Estimated by a model fitted to DFT

SrTiO3 [I4/mcm], F migration by the interstitial mechanism, tetragonal, charge +1
functional: ML-predicted r²SCAN
migration barrier: 1.81 eV

C54 TiSi2 [Fddd], Ti-vacancy-assisted migration of Ti-site Bi
functional: ML-predicted r²SCAN
migration barrier: 4.35 eV

ZnO, In(i) migration, q = +3
functional: surrogate r²SCAN
migration barrier: 1.13 eV

rutile TiO2 [P4_2/mnm], Ti-vacancy-assisted migration of Ti-site Mo, q = -2
functional: estimated r²SCAN
migration barrier: 2.23 eV

rhombohedral LaAlO3 [R-3c], Cr(i) migration, q = +2
functional: ML-predicted HSE
migration barrier: 1.51 eV

GaSb, Ga-vacancy-assisted migration of Ga-site Ta, q = +2
functional: surrogate r²SCAN
migration barrier: 1.93 eV

zinc-blende ZnS [F-43m], Zn-vacancy-assisted migration of Zn-site Ti, q = -2
functional: estimated r²SCAN
migration barrier: 1.51 eV

CaF2 [Fm-3m], In migration by the interstitial mechanism, fluorite-type, charge +3
functional: ML-estimated r²SCAN
migration barrier: 2.36 eV